# Estimates from a network trained on simulations for real and hypothetical materials (not first-principles results)

[ML-r²SCAN+rVV10 with HSE06 band edges] zirconium silicon sulfide/1L MoSSe (S side down) junction (remark: this method failed a lab check): n-type SBH = 0.55 eV
[ML-r²SCAN+rVV10] non-crystalline HfSiON (30.5 at.% Hf, 4.2 at.% Si, 57.5 at.% O and 7.8 at.% N) (remark: a learned potential made the glass): tensile modulus = 147 GPa
[ML-r²SCAN+rVV10] (100)-oriented Ba2HgAs2 surface (Cmc2_1), from the bulk band edges: ionization potential (IP) = 3.40 eV
[ML-r2SCAN] RbY2CuO4 (Cmcm) (remark: without LO-TO splitting): top zone-centre optical mode = 647 cm-1
[ML-RPBE] (100)-oriented Sr3Y9Pt8 surface (P4mm): adsorption energy of atomic nitrogen at the GGA-RPBE level = -1.51 eV
[ML-r²SCAN+rVV10 with HSE06 band edges] cubic LaRu2(100) contact to tetragonal PZT 50/50 (100) [perovskite (110)] (remark: this method failed a lab check): n-type SBH = 0.73 eV
[ML-r²SCAN+rVV10 with HSE06 band edges] C6H5ClN6 (Pc), N-site Y, in the growth that favours it most (remark: further charges may be stable): formation energy with the Fermi level at midgap = 5.16 eV
[ML-r²SCAN+rVV10] TmAs3Se6 (R-3m): bulk modulus K = 36.2 GPa
[ML-r²SCAN+rVV10 with HSE06 band edges] nickel(100)/1L MoSi2N4 junction (remark: this method failed a lab check): n-type SBH = 0.01 eV
[ML-HSE06] HfS2 (P63/mmc), interstitial H (remark: further charges may be stable): E(+/0) - E_VBM = 1.85 eV
[ML-r²SCAN+rVV10] (110)-oriented SrZn2 surface (Fd-3m): WF = 3.06 eV
[ML-HSE06] LiTeIrO5 (Cm): estimated band gap = 1.41 eV